ordered Hf0.5Zr0.5MgO3 [Aem2] by ML-r2SCAN -> static dielectric constant 17.5
LiSbSe2 [P-3m1] by ML-r2SCAN -> static dielectric constant 128
NaTa3O8 [C2/c] by ML-r2SCAN -> static dielectric constant 28.2
Mg4Be2CuO7 [Pbcm] by ML-r2SCAN+U and HSE06 -> static dielectric constant 10.2
LiBr·H2O [Cmcm] by ML-r2SCAN -> static dielectric constant 9.1
Sn3Zr4TiO16 [I-4m2] by ML-r2SCAN -> static dielectric constant 31.6
TcMoCl4F4 [I4/mmm] by ML-r2SCAN+U+rVV10 and HSE06 -> static dielectric constant 5.78
Ca2ZnO3 [Cmc21] by ML-r2SCAN -> static dielectric constant 8.7
NaVTeO6 [P-31c] by ML-r2SCAN -> static dielectric constant 14.0
Fr2GeTe3O12 [R-3m] by ML-r2SCAN and r2SCAN+rVV10 -> static dielectric constant 12.3
Ba3Al2O5Cl2 [P63/mcm] by ML-r2SCAN -> static dielectric constant 12.7
LiCuTe [F-43m] by ML-r2SCAN and r2SCAN+rVV10 -> static dielectric constant 11.8
ordered Ga0.75Al0.25P [P-43m] by ML-r2SCAN -> static dielectric constant 10.9
LiAc2WO6 [P21/c] by ML-r2SCANh -> static dielectric constant 25.8
CaCu2O5 [Pbam] by ML-r2SCAN+U and HSE06 -> static dielectric constant 11.1
ordered Ca3Mg0.875Cd0.125Se4 [P-42m] by ML-r2SCAN -> static dielectric constant 10.5
Na6CoHg2S6 [Ibam] by ML-B3LYP -> static dielectric constant 10.1
Zn4BeO5 [Cc] by ML-r2SCAN -> static dielectric constant 8.8
LiDyS2 [R-3m] by ML-r2SCAN -> static dielectric constant 19.1
LaTaO4 [Pnc2] by ML-r2SCAN -> static dielectric constant 36.0
caesium tellurite [P-3] by ML-r2SCAN -> static dielectric constant 7.6
Fr2Hg3Sn2S8 [P-1] by ML-r2SCAN and r2SCAN+rVV10 -> static dielectric constant 10.6
PbPdO3 [R-3] by ML-r2SCAN and r2SCAN+rVV10 -> static dielectric constant 13.4
LiHoCdP2 [Pnma] by ML-r2SCAN and r2SCAN+rVV10 -> static dielectric constant 22.4